Predictions of a model fitted to DFT for real and hypothetical materials:

At the ML-HSE06 with spin–orbit coupling level, the In₀.₀₆₂₅Al₀.₅Ga₀.₄₃₇₅Sb/Ga₀.₁₈₇₅In₀.₈₁₂₅As heterojunction, strained to Al₀.₅Ga₀.₅Sb (001) (remark: this method failed a lab check) shows a conduction band offset ΔEc (positive if lower in In₀.₀₆₂₅Al₀.₅Ga₀.₄₃₇₅Sb) of -1.32 eV.

According to ML-HSE06 with spin–orbit coupling, the AlSb₀.₁₈₇₅As₀.₈₁₂₅/Mg₀.₈₁₂₅Zn₀.₁₈₇₅Se heterojunction, strained to InP (001) (remark: this method failed a lab check) has a conduction band offset ΔEc (positive if lower in AlAs₀.₈₁₂₅Sb₀.₁₈₇₅) of 0.03 eV.